## MgMn2Co3 (space group P4/mmm)
ML-DFT-r2SCAN results
average acoustic velocity: 4.00 km/s

## Zr$_{12}$Ag$_4$SeS$_3$ (space group P4mm)
ML-DFT-r2SCAN results
average acoustic velocity: 2.89 km/s

## NiSr$_3$Bi$_4$O$_{12}$ (space group P1)
ML-DFT-r2SCAN results
average acoustic velocity: 2.91 km/s

## LaZrIr (space group Cmcm)
ML-DFT-r2SCAN results
average acoustic velocity: 1.86 km/s

## Hf$_2$Sc$_5$Ti$_{27}$N$_{10}$ (space group Im$\bar{3}$m)
ML-DFT-r2SCAN results
average acoustic velocity: 4.32 km/s

## Ca2MgNi2 (space group Immm)
ML-DFT-r2SCAN results
average acoustic velocity: 3.01 km/s

## Ba$_5$GaSe$_5$ (space group C2/m)
ML-r²SCAN+rVV10 results
average acoustic velocity: 2.16 km/s

## RhAl2 (space group I41/amd)
ML-DFT-r2SCAN results
average acoustic velocity: 3.92 km/s

## HfZr$_3$SnAsC$_2$ (space group I$\bar{4}$)
ML-DFT-r2SCAN results
average acoustic velocity: 3.68 km/s

## TiVMoMn (space group P4mm)
ML-DFT-r2SCAN results
average acoustic velocity: 2.94 km/s

## YHoAsPbS$_2$ (space group Pnma)
ML-DFT-r2SCAN results
average acoustic velocity: 2.57 km/s

## Y$_{12}$Co$_5$Bi (space group Immm)
ML-DFT-r2SCAN results
average acoustic velocity: 2.52 km/s